Surrogate-model predictions

crystal & functional & remark & result \\
\hline
I4/mmm HfH2(101) on Fm-3m K2Te(111) & ML-r2SCAN+rVV10 & this method failed a lab check: work of separation & separation work 0.35 J m-2 \\
cubic RbBr(100) covered by cubic Ir(111) & ML-r2SCAN+rVV10 & this method failed a lab check: work of separation & separation work 0.53 J m-2 \\
hexagonal Mg(10$\bar{1}$0) covered by cubic ScS(100) & ML-r2SCAN+rVV10 & - & separation work 0.8 J m-2 \\
Pnma Co2Si(001) on I4/mmm In(110) & ML-r2SCAN+rVV10 & - & separation work 2.27 J m-2 \\
Pm-3m HoRh(111) on P42/mnm TiO2(101) & ML-r2SCAN+rVV10 & this method failed a lab check: work of separation & separation work 2.07 J m-2 \\
trigonal Ni$_2$In$_3$(10$\bar{1}$0) covered by hexagonal Nb$_2$GaC(0001) & ML-r2SCAN+rVV10 & - & separation work 3.94 J m-2 \\
cubic ZnCr$_2$O$_4$(100) covered by cubic GaAs(100) & ML-r2SCAN+rVV10 & - & separation work 2.12 J m-2 \\
monoclinic Sc$_2$Si$_2$O$_7$(010) covered by cubic PtIn$_2$(110) & ML-r2SCAN+rVV10 & this method failed a lab check: work of separation & separation work 0.92 J m-2 \\
orthorhombic SrIn$_2$O$_4$(100) covered by trigonal AgScSe$_2$(10$\bar{1}$0) & ML-r2SCAN+rVV10 & - & separation work 1.09 J m-2 \\
hexagonal BeO(0001)A covered by cubic PdCu$_3$(111) & ML-r2SCAN+rVV10 & this method failed a lab check: work of separation & separation work 1.76 J m-2 \\
Fm-3m YSe(100) on Cmmm BiTi8O7(010) & ML-r2SCAN+rVV10 & - & separation work 1.51 J m-2 \\
orthorhombic IrGe(011) covered by cubic Ag(100) & ML-r2SCAN+rVV10 & - & separation work 2.04 J m-2 \\
Pt(111) on LaOBr(001) (matlockite structure) & ML-r2SCAN+rVV10 & this method failed a lab check: a work of adhesion's change between two substrates & ideal work of separation (W$_{sep}$) 0.55 J m-2 \\
tetragonal TmOI(001) covered by orthorhombic GeS(001) & ML-r2SCAN+rVV10 & - & separation work 0.15 J m-2 \\
orthorhombic TiGe$_2$(010) covered by cubic Ag(110) & ML-r2SCAN+rVV10 & - & separation work 1.69 J m-2 \\
cubic Si(110) covered by cubic LaPb$_3$(110) & ML-r2SCAN+rVV10 & this method failed a lab check: work of separation & separation work 1.85 J m-2 \\
orthorhombic BaCO$_3$(100) covered by hexagonal Tl(0001) & ML-r2SCAN+rVV10 & this method failed a lab check: work of separation & separation work 0.42 J m-2 \\
cubic BAs(110) covered by cubic CsPbCl$_3$(100) & ML-r2SCAN+rVV10 & - & separation work 0.41 J m-2 \\
tetragonal NbIr(100) covered by cubic Ag(111) & ML-r2SCAN+rVV10 & - & separation work 2.88 J m-2 \\
I4/mmm In(110) on R-3m LaCuO2(11-20) & ML-r2SCAN+rVV10 & this method failed a lab check: work of separation & separation work 0.74 J m-2 \\
C2/m Ni3Sn4(001) on R-3m Ge4As2Te7(0001) & ML-r2SCAN+rVV10 & this method failed a lab check: work of separation & separation work 0.83 J m-2 \\
tetragonal Cr$_5$B$_3$(112) covered by cubic PtIn$_2$(110) & ML-r2SCAN+rVV10 & - & separation work 3.03 J m-2 \\
rhombohedral LiRhO$_2$(0001) covered by cubic Rh(100) & ML-r2SCAN+rVV10 & this method failed a lab check: work of separation & separation work 0.99 J m-2 \\
Sb(0001) on VN(001) (rock salt structure) & ML-r2SCAN+rVV10 & this method has passed no lab check, and failed one on pairs that react & ideal work of separation (W$_{sep}$) 0.8 J m-2 \\
Pm-3m NdB6(111) on P63/mmc Lu(0001) & ML-r2SCAN+rVV10 & - & separation work 2.8 J m-2 \\
orthorhombic AuSn$_4$(010) covered by cubic ThRh$_3$(100) & ML-r2SCAN+rVV10 & - & separation work 3.92 J m-2 \\
trigonal Cs$_2$PtC$_2$(10$\bar{1}$0) covered by orthorhombic BaAu$_2$P$_4$(001) & ML-r2SCAN+rVV10 & - & separation work 0.49 J m-2 \\
Fm-3m Co2FeGa(111) on Cmcm TlI(010) & ML-r2SCAN+rVV10 & this method failed a lab check: work of separation & separation work 1 J m-2 \\
tetragonal SnO(001) covered by cubic HoAs(100) & ML-r2SCAN+rVV10 & this method failed a lab check: work of separation & separation work 0.52 J m-2 \\
cubic Mg$_2$Si(110) covered by monoclinic LaTaO$_4$(100) & ML-r2SCAN+rVV10 & - & separation work 1.01 J m-2 \\
Pt$_3$Sn(111) on top of Nb$_2$C(01$\bar{1}$2) & ML-r2SCAN+rVV10 & this method has passed no lab check, and failed one on pairs that react & ideal work of separation (W$_{sep}$) 3.79 J m-2 \\
tetragonal NdOCl(001) covered by orthorhombic ScGe(001) & ML-r2SCAN+rVV10 & this method failed a lab check: work of separation & separation work 0.5 J m-2 \\